Estimates for ideal, clean interfaces

{"formula": "scandium antimonide (100)/Te2SO7(010)", "xc": "ML-predicted r2SCAN+rVV10", "remark": "this method failed a lab check: work of separation", "work of interfacial separation [J/m^2]": 0.35}
{"formula": "P-6m2 NbN(10-11) on Fm-3m Pt(100)", "xc": "ML-predicted r2SCAN+rVV10", "work of interfacial separation [J/m^2]": 5.19}
{"formula": "sodium tantalate (010)–titanium aluminide (101) interface", "xc": "ML-predicted r2SCAN+rVV10", "remark": "this method failed a lab check: a work of adhesion's change between two substrates", "work of separation (WoS) [J/m^2]": 0.96}
{"formula": "vanadium diboride (10-12)/tantalum tetratelluride (100)", "xc": "ML-predicted r2SCAN+rVV10", "work of interfacial separation [J/m^2]": 1.73}
{"formula": "P4/mmm Sr2Nb5O9(001) on P213 PtAl(110)", "xc": "ML-predicted r2SCAN+rVV10", "work of interfacial separation [J/m^2]": 1.96}
{"formula": "iron(100)/neodymium oxysulfide (0001)", "xc": "ML-predicted r2SCAN+rVV10", "remark": "this method failed a lab check: work of separation", "work of interfacial separation [J/m^2]": 1.53}
{"formula": "Ag2BaGeS4(100)/digallium pentatelluride (100)", "xc": "ML-predicted r2SCAN+rVV10", "work of interfacial separation [J/m^2]": 0.58}
{"formula": "YNiBi(110)/zinc chloride (010)", "xc": "ML-predicted r2SCAN+rVV10", "work of interfacial separation [J/m^2]": 1.21}
{"formula": "Im-3m Nb(110) on Fm-3m Cs2PtCl6(110)", "xc": "ML-predicted r2SCAN+rVV10", "remark": "this method failed a lab check: work of separation", "work of interfacial separation [J/m^2]": 2.09}
{"formula": "P-6m2 LiPd(10-11) on R-3m B13C2(0001)", "xc": "ML-predicted r2SCAN+rVV10", "work of interfacial separation [J/m^2]": 3.53}
{"formula": "yttrium phosphate (100)–magnesium(0001) interface", "xc": "ML-predicted r2SCAN+rVV10", "remark": "this method failed a lab check: a work of adhesion's change between two substrates", "work of separation (WoS) [J/m^2]": 0.7}
{"formula": "copper(111)/NbRh3(100)", "xc": "ML-predicted r2SCAN+rVV10", "work of interfacial separation [J/m^2]": 4.04}
{"formula": "titanium monoboride (101)/rhodium monotelluride (10-10)", "xc": "ML-predicted r2SCAN+rVV10", "work of interfacial separation [J/m^2]": 3.61}
{"formula": "iron(100)/SnF3(100)", "xc": "ML-predicted r2SCAN+rVV10", "remark": "this method failed a lab check: work of separation", "work of interfacial separation [J/m^2]": 1.04}
{"formula": "silver hexafluoroantimonate (110)/manganese(II) fluoride (100)", "xc": "ML-predicted r2SCAN+rVV10", "work of interfacial separation [J/m^2]": 0.47}
{"formula": "KYS2(0001)/potassium oxide (111)", "xc": "ML-predicted r2SCAN+rVV10", "work of interfacial separation [J/m^2]": 0.79}
{"formula": "Pm-3m YMg(100) on Pnma Bi2S3(100)", "xc": "ML-predicted r2SCAN+rVV10", "remark": "this method failed a lab check: work of separation", "work of interfacial separation [J/m^2]": 3.62}
{"formula": "SrMg(110)/copper(100)", "xc": "ML-predicted r2SCAN+rVV10", "work of interfacial separation [J/m^2]": 2.04}
{"formula": "cobalt disilicide (111)/LuPd(111)", "xc": "ML-predicted r2SCAN+rVV10", "work of interfacial separation [J/m^2]": 3.03}
{"formula": "SrNb4O6(001)/zirconium(10-11)", "xc": "ML-predicted r2SCAN+rVV10", "work of interfacial separation [J/m^2]": 2.32}
{"formula": "Ti5Al2C3(0001)/CaPtO3(010)", "xc": "ML-predicted r2SCAN+rVV10", "remark": "this method failed a lab check: work of separation", "work of interfacial separation [J/m^2]": 5.81}
{"formula": "Pm-3n V3Sb(111) on Fd-3m YNi2(100)", "xc": "ML-predicted r2SCAN+rVV10", "work of interfacial separation [J/m^2]": 3.57}
{"formula": "yttrium orthosilicate (001)–gold(111) interface", "xc": "ML-predicted r2SCAN+rVV10", "remark": "this method failed a lab check: a work of adhesion's change between two substrates", "work of separation (WoS) [J/m^2]": 0.78}
{"formula": "zirconium(10-10)/platinum(111)", "xc": "ML-predicted r2SCAN+rVV10", "work of interfacial separation [J/m^2]": 5.73}